Learned estimates of DFT results for possibly hypothetical materials (not first-principles results).

Compound & Symmetry & Case & Theory & Remark & Result \\
\hline
Y2Zr2N & P4/mmm & - & ML-DFT (r2SCAN) & - & incompressibility 92 GPa \\
Rb2CN2 & R-3m & - & ML-r2SCAN+rVV10 & - & rigidity modulus 8.7 GPa \\
Ba2P2TeO9 & P-1 & La on Ba's site, in the growth that favours it most & ML-r2SCAN with HSE06 band edges & further charges may be stable & formation energy for EF in the middle of the band gap 0.51 eV \\
Mo2Si4O7(VO4)4 & P-1 & - & ML-hybrid DFT (HSE06) & - & high-frequency dielectric constant 3.60 \\
(100) Y5Ir2 surface & C2/c & - & ML-DFT (r2SCAN) & - & work function φ 2.77 eV \\
Si/Si0.90625Ge0.09375 on Si0.25Ge0.75(110) & - & - & ML-HSE06 + SOC & this method failed a lab check & conduction band step from Si to Si0.90625Ge0.09375 0.05 eV \\
RhSnS & P21/c & N dopant on a S site, growth conditions giving the lowest defect formation energy & ML-r2SCAN with HSE06 band edges & further charges may be stable & formation energy for EF in the middle of the band gap 3.47 eV \\
KNi2S3 & R-3m & - & ML-r2SCAN and r2SCAN+rVV10 & - & total (electronic + ionic) dielectric constant 10.9 \\
(11-1) CdC2O5 surface & C2/c & from the bulk band edges & ML-hybrid DFT (HSE06) & - & ionization potential (IP) 8.46 eV \\
ScTaV35C29 & I4/m & (310) surface & ML-DFT (r2SCAN) & - & work function φ 4.12 eV \\
a-Fe96Ta3B1 & - & - & ML-DFT (r2SCAN) & a learned potential made the glass & energy of formation from the elements 0.13 eV atom⁻¹ \\
(110) MgSnAs2 surface & I-42d & - & an ML model of the study of adsorption in HSE06 (starting from r2SCAN+rVV10's structures) & - & Ead of H using HSE06 -0.05 eV \\
Gd3Si5/AlN(0001) interface & - & - & ML-r2SCAN with HSE06 band edges & this method failed a lab check; 4f levels left out & Schottky barrier Φn 2.27 eV \\
non-crystalline In2O3–SiO2 (55 mol% In2O3, 45 mol% SiO2) & - & - & ML-r2SCAN+rVV10 & a learned potential made the glass & modulus of elasticity 94 GPa \\
BaRu2O5 & Pc & - & ML-DFT (r2SCAN) & - & incompressibility 115 GPa \\
(100) ScCo4Ru surface & F-43m & - & ML-DFT (r2SCAN) & - & E_ads(O) from r2SCAN -1.69 eV \\